Surrogate-model predictions

When Nb on the Hf site next to interstitial Cu (Nb_Hf–Cu_i) in monoclinic hafnium(IV) oxide is calculated with estimated HSE06, the binding energy of the complex (energy released on pairing) for E_F = E_v + E_g/2 is 0 eV.

When B at a substitutional site next to interstitial F (B_Ge–F_i) in diamond-cubic germanium is calculated with surrogate HSE06, the binding energy of the complex (energy released on pairing) for B_Ge′ + F_i^{•} -> (B_Ge–F_i)^{×} is 0.72 eV.

When the O vacancy next to interstitial Mn (V_O–Mn_i) in hexagonal lanthanum sesquioxide (#164) is calculated with ML-HSE06, the binding energy of the complex (energy released on pairing) for n-type limit, E_F = E_c is 0.75 eV.

When In on the Al site next to S on the N site (InAl–SN) in wurtzite aluminium nitride is calculated with ML-HSE06, the binding energy of the complex (energy released on pairing) for In_Al^{×} + S_N^{•} -> (In_Al–S_N)^{•} is -0.08 eV.

We ran ML-r2SCAN on vanadium diffusing interstitially in tetragonal tin(II) oxide (#129) (charge state +2) and found that its migration barrier is 0.92 eV.

When Cl on the C site next to interstitial Cu (Cl_C–Cu_i) in 4H-carborundum is calculated with ML-predicted HSE06 (remark: shallow levels aren't counted), the E_CBM - E(+2/+1) is 0.93 eV.

We ran ML-r2SCAN on migration of the Se_S–V_S pair in zinc-blende ZnS (#216) (charge state +2) and found that its migration barrier is 1.79 eV.

We ran ML-predicted HSE06 on Ni on the Ti site next to Ni on the Ti site (NiTi–NiTi) in tetragonal strontium titanium trioxide and found that its binding energy of the complex (energy released on pairing) for neutral defects is 0.28 eV.

We ran ML-predicted r2SCAN on Ca diffusing interstitially in bixbyite scandium sesquioxide (#206) (charge state +2) and found that its migration barrier is 1.84 eV.

When Li on the Cu site next to interstitial H (Li_Cu–H_i) in cuprite red copper oxide is calculated with ML-HSE06, the binding energy of the complex (energy released on pairing) for p-type limit, E_F = E_v is 0.38 eV.

When C on the O site next to Zn on the Sn site (CO–ZnSn) in tetragonal rutile tin(IV) oxide is calculated with ML-estimated HSE06 (remark: shallow levels aren't counted), the E_CBM - E(+4/+2) is 1.44 eV.

We ran ML-estimated HSE06 on In on the Ga site next to K on the Ga site (InGa–KGa) in monoclinic gallium sesquioxide and found that its binding energy of the complex (energy released on pairing) for neutral defects is 0.09 eV.

We ran ML-HSE06 on O on C's site next to interstitial Mn in C (Fd-3m) and found that its binding energy of the complex (energy released on pairing) for O_C^{×} + Mn_i^{•} -> (O_C–Mn_i)^{•} is 4.29 eV.

When Y on the Ga site next to Zn on the Ga site (YGa–ZnGa) in wurtzite gallium mononitride (#186) is calculated with estimated HSE06, the binding energy of the complex (energy released on pairing) for n-type limit, E_F = E_c is 0.05 eV.

We ran surrogate HSE06 on Pd diffusing interstitially in zinc-blende gallium monoarsenide (#216) (charge state +2) and found that its migration barrier is 0.71 eV.

We ran ML-estimated HSE06 on Be on the Ga site next to Mg on the Ga site (BeGa–MgGa) in 3C-gallium monophosphide and found that its binding energy of the complex (energy released on pairing) for n-type limit, E_F = E_c is -0.32 eV.